Pt2La in #58, (100) surface plane by ML-r²SCAN -> vacuum work function 2.88 eV